{"formula": "a-S-Ge-As-Si (25 at.% Ge, 21 at.% As and 12 at.% Si, balance S)", "xc": "an ML model of a learned potential", "density [g/cm3]": 3.17}
{"formula": "amorphous Sb50La35Al15 oxide", "xc": "an ML model of a learned potential", "density [g/cm3]": 5.02}
{"formula": "a-Se-As (33 at.% As, balance Se)", "xc": "an ML model of a learned potential", "density [g/cm3]": 4.23}
{"formula": "a-Si24.3Sc8.2Ta3.2O55.3N9", "xc": "an ML model of a learned potential", "density [g/cm3]": 3.17}
{"formula": "amorphous silicon aluminum titanium oxide (Si0.66Al0.27Ti0.07O1.865)", "xc": "an ML model of a learned potential", "density [g/cm3]": 2.33}
{"formula": "a-As-Te (47 at.% Te, balance As)", "xc": "an ML model of a learned potential", "density [g/cm3]": 5.31}
{"formula": "amorphous Si49Mo39Ti12 oxide", "xc": "an ML model of a learned potential", "density [g/cm3]": 3.15}
{"formula": "amorphous magnesium silicon aluminum oxide (Mg0.58Si0.29Al0.13O1.355)", "xc": "an ML model of a learned potential", "density [g/cm3]": 2.77}
{"formula": "a-Te-Si-Ga (7 at.% Si and 5 at.% Ga, balance Te)", "xc": "an ML model of a learned potential", "density [g/cm3]": 5.43}
{"formula": "a-Se-Ge-Sb (23 at.% Ge and 7 at.% Sb, balance Se)", "xc": "an ML model of a learned potential", "density [g/cm3]": 4.15}
{"formula": "a-S-As-Si-Te (24 at.% As, 21 at.% Si and 4 at.% Te, balance S)", "xc": "an ML model of a learned potential", "density [g/cm3]": 2.43}
{"formula": "a-As-Se-Ge-Te (36 at.% Se, 17 at.% Ge and 7 at.% Te, balance As)", "xc": "an ML model of a learned potential", "density [g/cm3]": 4.44}